Within ML-r²SCAN, tetragonal Nb<sub>5</sub>Co<sub>7</sub>Sb<sub>5</sub>N<sub>20</sub> (P-42m) is found to have a ΔE<sub>f</sub> of -0.24 eV atom⁻¹.
Ta2Mo3Si (P63/mmc) was studied in ML-r2SCAN+rVV10, where its ΔE<sub>f</sub> equals -0.30 eV atom⁻¹.
Within ML-r²SCAN, tetragonal La<sub>6</sub>Cr<sub>6</sub>Ni<sub>5</sub>O<sub>27</sub> (I4<sub>1</sub>md) is found to have a ΔE<sub>f</sub> of -2.50 eV atom⁻¹.
orthorhombic Na<sub>2</sub>GdCl<sub>5</sub> (Pnma) was studied in ML-r²SCAN, where its ΔE<sub>f</sub> equals -2.40 eV atom⁻¹.